Values estimated by a neural network (not first-principles results):

## KCO₂Br₅ [#14]
ML-r2SCAN meta-GGA results
remark: without LO-TO splitting
top zone-centre optical mode: 1431 1/cm